Sr2AsVO6 (C2/m, #12) by ML-r2SCAN meta-GGA → valence-band hole effective mass 3.04 m_0
Gd8Tl12Bi4Se3S21 (P1, #1) by ML-r²SCAN+rVV10 → valence-band hole effective mass 0.62 m_0
SrLiPSe3 (C2/c, #15) by ML-r²SCAN+rVV10 → valence-band hole effective mass 1.31 m_0
Mg2CdBeS4 (I-42m, #121) by ML-r²SCAN, averaged at 300 K, over all directions → direction-averaged hole mass 1.28 m_0